Compound	Functional	Ideal work of separation (unrelaxed) [J/m2]
aluminum (110) contact to 1L α-In2Se3 (tetrahedral indium down)	ML-r²SCAN+rVV10	0.71
nickel monoaluminide (110) contact to 1L bismuth oxybromide	ML-r²SCAN+rVV10	0.28
rhodium (100) contact to 1L tin diselenide	ML-r²SCAN+rVV10	5.18
zirconium silicon sulfide contact to 1L indium monoselenide	ML-r²SCAN+rVV10	0.30
titanium nitride (100) contact to 1L tungsten diselenide	ML-r²SCAN+rVV10	0.64
chromium (110) contact to 1L hafnium disulfide	ML-r²SCAN+rVV10	2.41
PtTe contact to 1L molybdenum disulfide	ML-r²SCAN+rVV10	0.33
monolayer PtTe2 on 1T-TaS2	ML-r²SCAN+rVV10	0.32
tantalum carbide (100) contact to 1L MoSi2N4	ML-r²SCAN+rVV10	0.48
magnesium (10-10) contact to 1L antimony telluride	ML-r²SCAN+rVV10	0.82
monolayer BiOI on Sb(0001)	ML-r²SCAN+rVV10	0.23
CuZn (110) contact to 1L tin monoxide	ML-r²SCAN+rVV10	0.91
1T-TaSe2 contact to 1L zirconium trisulfide	ML-r²SCAN+rVV10	0.28
monolayer PbI2 on Os(10-10)	ML-r²SCAN+rVV10	0.85
monolayer GaSe on Cu3Au(111)	ML-r²SCAN+rVV10	0.56
iridium (111) contact to 1L bismuth selenide	ML-r²SCAN+rVV10	1.30
monolayer GeSe on In(101)	ML-r²SCAN+rVV10	0.54
zirconium silicon selenide contact to 1L germanium monosulfide	ML-r²SCAN+rVV10	0.30
monolayer PtTe2 on Y(0001)	ML-r²SCAN+rVV10	2.14
monolayer GaS on TiC(100)	ML-r²SCAN+rVV10	0.42
titanium disulfide contact to 1L tungsten disulfide	ML-r²SCAN+rVV10	0.28
Ta2Se contact to 1L zirconium disulfide	ML-r²SCAN+rVV10	0.43
monolayer MoS2 on PdTe2	ML-r²SCAN+rVV10	0.28
copper (110) contact to 1L tungsten disulfide	ML-r²SCAN+rVV10	0.97